CoP₃Si₃ (P1, #1)
functional: ML-r²SCAN
estimated Eg: 1.19 eV

ordered CdTe₀.₂₅S₀.₇₅ (P3m1, #156)
functional: ML-r²SCAN
estimated Eg: 0.26 eV

B₈BeH₂N₁₀Sr (P-1, #2)
functional: ML-r²SCAN
estimated Eg: 4.21 eV

CuIr₂Zn₅ (I4/mmm, #139)
functional: ML-r²SCAN
estimated Eg: 0.00 eV